Approximate values from a learned model for known or invented materials (not simulated directly).

Task: estimate the ML-HSE06 on a learned potential's paths result for O vacancy (V_O) diffusion in Si2ON2 (space group Imm2, No. 44) (ion charge: -2, path: the easiest).
Answer: diffusion barrier 1.75 eV

Q: What does ML-HSE06 on a learned potential's paths give for Se hopping between interstitial positions in ordered Mg0.125Zn0.875Se (space group F-43m, No. 216) (path: the easiest)?
A: The diffusion barrier is 0.31 eV.

Q: What does ML-r2SCAN on a learned potential's paths give for O vacancy (v_O) diffusion in Ca4Ti3VSiPd3O20 (space group P21/c, No. 14) (ion charge: -2, path: the easiest)?
A: The diffusion barrier is 0.96 eV.

Task: estimate the ML-r2SCAN on a learned potential's paths result for O vacancy (V_O) diffusion in Ca6Li2O (space group Fm-3m, No. 225) (path: the easiest).
Answer: diffusion barrier 2.28 eV

Task: estimate the ML-r2SCAN on a learned potential's paths result for O hopping between interstitial positions in WPbO4 (space group I41/amd, No. 141) (path: the easiest).
Answer: diffusion barrier 0.89 eV

Q: What does ML-r2SCAN on a learned potential's paths give for Sc vacancy (V_Sc) diffusion in Sc5C3N (space group P63mc, No. 186) (ion charge: 3, path: the easiest)?
A: The diffusion barrier is 1.40 eV.

Task: estimate the ML-r2SCAN on a learned potential's paths result for Pd migration by the interstitial mechanism in RhPd6Au (space group P4/mmm) (path: the easiest).
Answer: diffusion barrier 0.32 eV

Task: estimate the ML-HSE06 on a learned potential's paths result for Sn vacancy (V_Sn) diffusion in Y6SnSb2 (space group P-62m, No. 189) (ion charge: 3, path: the easiest).
Answer: diffusion barrier 2.04 eV

Q: What does ML-HSE06 on a learned potential's paths give for Rb migration by the interstitial mechanism in Rb2UO4 (space group I4/mmm) (charge: 1, path: the easiest)?
A: The diffusion barrier is 0.30 eV.

Q: What does ML-HSE06 on a learned potential's paths give for Zn hopping between interstitial positions in ordered inverse spinel Zn2SnO4 (space group P4322, No. 95) (ion charge: 2, path: the easiest)?
A: The diffusion barrier is 0.36 eV.

Task: estimate the ML-r2SCAN on a learned potential's paths result for Rh migration by the interstitial mechanism in Ca2Y6CuAg4Rh (space group Fm-3m) (path: the easiest).
Answer: diffusion barrier 0.79 eV

Q: What does ML-HSE06 on a learned potential's paths give for Ga hopping between interstitial positions in GaScS3 (space group Pnma, No. 62) (ion charge: 3, path: the easiest)?
A: The diffusion barrier is 0.90 eV.